Estimated by a model fitted to DFT

ScGe(010) covered by δ-NbN(100) by ML-predicted r2SCAN+rVV10 → work of separation W_sep 1.71 J m-2